Estimates for ideal, clean interfaces

Task: estimate the ML-estimated r²SCAN+rVV10 result for tetragonal SnO (001) covered by fluorite-type PtIn₂ (111) (remark: this method failed a lab check: work of separation).
Answer: work of separation 0.5 J/m²

Q: What does ML-estimated r²SCAN+rVV10 give for the Tl (0001)–BaF₂ (110) (fluorite structure) interface (remark: this method failed a lab check: a work of adhesion's change between two substrates)?
A: The work of separation is 0.33 J/m².

Task: estimate the ML-estimated r²SCAN+rVV10 result for cubic ErSb (100) covered by orthorhombic NiSi (001).
Answer: work of separation 1.62 J/m²

Task: estimate the ML-estimated r²SCAN+rVV10 result for γ′-Cu₃Al (001) covered by bcc Li (111).
Answer: work of separation 2.03 J/m²

Task: estimate the ML-estimated r²SCAN+rVV10 result for cubic V₃Si (100) covered by antifluorite Ir₂P (111).
Answer: work of separation 4.8 J/m²

Task: estimate the ML-estimated r²SCAN+rVV10 result for tetragonal Sr₂TiO₄ (001) covered by chalcopyrite CuInTe₂ (001).
Answer: work of separation 0.39 J/m²

Q: What does ML-estimated r²SCAN+rVV10 give for trirutile MgSb₂O₆ (001) covered by tetragonal HgCdTe₂ (001) [zincblende (100)]?
A: The work of separation is 0.57 J/m².

Q: What does ML-estimated r²SCAN+rVV10 give for Pm-3m PrHg(100) on Fm-3m LaS(100)?
A: The work of separation is 1.24 J/m².

Task: estimate the ML-estimated r²SCAN+rVV10 result for bcc Nb (100) covered by L21 Co₂MnAl (100).
Answer: work of separation 4.28 J/m²

Q: What does ML-estimated r²SCAN+rVV10 give for monoclinic HfS₃ (001) covered by orthorhombic Fe₃Al₂Si₄ (010) (remark: this method failed a lab check: work of separation)?
A: The work of separation is 1.73 J/m².

Task: estimate the ML-estimated r²SCAN+rVV10 result for rutile RuO₂ (110) covered by bcc Li (100).
Answer: work of separation 3.5 J/m²

Q: What does ML-estimated r²SCAN+rVV10 give for the Co (0001)–ZrN (001) (rock salt structure) interface (remark: this method has passed no lab check, and failed one on pairs that react)?
A: The work of separation is 2.91 J/m².

Q: What does ML-estimated r²SCAN+rVV10 give for cubic Ir (110) covered by tetragonal Hf₃Te₂ (001)?
A: The work of separation is 1.77 J/m².

Task: estimate the ML-estimated r²SCAN+rVV10 result for β-W (111) covered by rhombohedral Y₂C (0001).
Answer: work of separation 3.33 J/m²

Q: What does ML-estimated r²SCAN+rVV10 give for anti-ThCr2Si2-type La₂BiO₂ (101) covered by tetragonal YSi₂ (103)?
A: The work of separation is 1.05 J/m².

Q: What does ML-estimated r²SCAN+rVV10 give for γ′-Cu₃Al (001) covered by cubic LaNi₂ (100)?
A: The work of separation is 2.87 J/m².

Q: What does ML-estimated r²SCAN+rVV10 give for P4/nmm LaOF(101) on P63/mmc Li3P(0001)?
A: The work of separation is 1.27 J/m².

Task: estimate the ML-estimated r²SCAN+rVV10 result for P63/mmc Ho(0001) on Pnma Nb2C(100).
Answer: work of separation 3.77 J/m²

Task: estimate the ML-estimated r²SCAN+rVV10 result for SnSe (010) [Cmcm] covered by tetragonal Sn (100) (remark: this method failed a lab check: work of separation).
Answer: work of separation 0.53 J/m²

Task: estimate the ML-estimated r²SCAN+rVV10 result for monoclinic MgWO₄ (010) covered by rhombohedral Ga₂O₃ (101̄1).
Answer: work of separation 0.82 J/m²

Q: What does ML-estimated r²SCAN+rVV10 give for the Zr (0001)–SrSnO₃ (001) (orthorhombic perovskite structure) interface (remark: this method failed a lab check: a work of adhesion's change between two substrates)?
A: The work of separation is 4.63 J/m².

Q: What does ML-estimated r²SCAN+rVV10 give for I41/a CaZnF4(001) on P63mc CdSe(11-20)?
A: The work of separation is 0.48 J/m².

Task: estimate the ML-estimated r²SCAN+rVV10 result for F-43m TiNiSn(100) on R-3m CuAlO2(01-12).
Answer: work of separation 1.21 J/m²

Q: What does ML-estimated r²SCAN+rVV10 give for Fm-3m NbN(100) on F-43m AlSb(100) (remark: this method failed a lab check: work of separation)?
A: The work of separation is 1.47 J/m².